ML estimates for materials that may not exist (not first-principles results):

1. Fm-3m Ag(110) on R-3m SrZrN2(10-14), fit 2: ML-r²SCAN+rVV10 with HSE06 band edges (remark: this method failed a lab check) Schottky barrier Φn 0.06 eV
2. GaAs0.3125P0.6875/AlAs on GaP(001): ML-HSE06 + spin-orbit coupling (remark: this method failed a lab check) ΔEc (AlAs relative to GaAs0.3125P0.6875) -0.54 eV
3. tetragonal tin dichloride (space group I-42d, tetragonal): ML-r²SCAN+rVV10 E_f -1.15 eV atom⁻¹
4. tetragonal W2PdH2 (space group I4/mmm, tetragonal): ML-r²SCAN predicted band-gap energy 0.00 eV
5. CaSr2F6 (space group C2/m): ML-HSE06 ε_inf 2.05
6. crystalline TaTiC2 on amorphous ZrO2: ML-r²SCAN (remark: a learned potential made the glass) work of separation with slabs frozen at the interface geometry 1.85 J/m2
7. monoclinic Sc3Hg4Pb7 (space group C2/m, monoclinic): ML-r²SCAN predicted band-gap energy 0.00 eV
8. interface of Bi0.5La0.5LuO3 with potassium tantalate (substrate: Ba0.5Ca0.5Hf0.75Ge0.25O3(001)): an ML model of a dielectric-dependent hybrid + spin-orbit coupling (remark: this method failed a lab check) ΔEv (La0.5Bi0.5LuO3 relative to KTaO3) 1.01 eV
9. chalcopyrite Ga0.5Al0.5N, Mg(Al) center: ML-r²SCAN with HSE06 band edges (remark: further charges may be stable) E(+/0) - E_VBM 0.21 eV
10. hexagonal KBiSe2 (space group P6_3/mmc, hexagonal): ML-r²SCAN+rVV10 (remark: without LO-TO splitting) highest Γ-point phonon frequency 176 cm-1
11. In4Au5Ge3 (space group Cm): ML-r²SCAN compression modulus 78 GPa
12. gallium nitride (10-10) [P6_3mc]/BST50(110) [I4mm] [perovskite (100)] heterointerface: ML-r²SCAN+rVV10 with HSE06 band edges ΔEv (GaN relative to BaSrTi2O6) 1.17 eV